Learned estimates of DFT results for known or invented materials (not simulated directly).

When amorphous Hf$_{0.8}$Ta$_{0.2}$O$_{2.1}$ deposited on Si is calculated with ML-r2SCAN with hybrid band edges (remark: a learned potential made the glass; this method failed a lab check), the CBO (Hf$_{0.8}$Ta$_{0.2}$O$_{2.1}$ − Si) is 1.2 eV. When a dilute Al solute in Ga [P63/mmc] is calculated with ML-r²SCAN, the solution energy relative to the elemental solute is 0.3 eV.